ML-r2SCAN+rVV10 gives Fm-3m Al(100) on F-43m ScPdSb(100) (remark: this method failed a lab check) an ideal work of separation of 1.8 J/m2.
ML-r2SCAN+rVV10 gives I-42d CuInS2(110) on Pm-3m HfRu(110) (remark: this method failed a lab check) an ideal work of separation of 2.6 J/m2.
ML-r2SCAN+rVV10 gives Sn(101) on top of TiH2(101), fit 2 (remark: this method failed a lab check) an ideal work of separation of 1.3 J/m2.
ML-r2SCAN+rVV10 gives F-43m InP(110) on Pm-3m SrZrO3(110), fit 2 (remark: this method failed a lab check) an ideal work of separation of 1.3 J/m2.